crystal; theory; remark; work of separation (WoS) [J m⁻²]
I41md NbP(101) on R-3c MgCO3(10-14); ML-r²SCAN+rVV10; this method failed a lab check; 0.61